ML estimates for known or invented materials.

## Sr0.29La0.18Se0.53 glass
ML-r²SCAN+rVV10 results
remark: a learned potential made the glass
Young's modulus (Y): 39.9 GPa

## NH4Ni(HCO2)Br2 (C2/c)
ML-r²SCAN+U+rVV10 and HSE06 results
static εr: 5.63

## Li2SeO4·H2O (P2_1)
ML-r2SCAN results
electronic contribution to the dielectric constant: 2.34

## LuVO4 (I41/amd), F on O's site
ML-HSE06 results
remark: further charges may be stable
(1+/0) level relative to the valence band maximum: 3.14 eV

## DyMoO4 (C2/c), migration of the O vacancy, ion charge: -2, path: the easiest
ML-r²SCAN+U on a learned potential's paths results
migration energy barrier: 0.53 eV

## CoGeS3 (I4_1/amd)
ML-r2SCAN results
remark: without LO-TO splitting
highest phonon wavenumber at q = 0 (without LO–TO splitting): 411 cm⁻¹

## strontium monogermanide–aluminum antimonide (110) interface
ML-r2SCAN results
interface energy: -0.16 J/m2

## In0.8125Al0.1875As/Zn0.5Cd0.1875Mg0.3125Te on InP0.625Sb0.375(001)
ML-HSE06 + spin-orbit coupling results
remark: this method failed a lab check
Ev(In0.8125Al0.1875As) - Ev(Zn0.5Cd0.1875Mg0.3125Te): 0.21 eV

## orthorhombic Ge2ON2 (100)/orthorhombic BaSiN2 (010) interface
ML-r²SCAN+rVV10 results
remark: this method failed a lab check
work of interfacial separation: 1.18 J/m2

## Nb3Mo2Ru (P-3m1)
ML-r2SCAN results
G: 101 GPa

## (01-18) InV2W2O3F9 surface (R32)
ML-r²SCAN+U results
VBM depth below vacuum: 5.33 eV

## (0001) PdPtH surface (P-6m2)
ML-RPBE results
DFT-RPBE OOH adsorption energy: 3.86 eV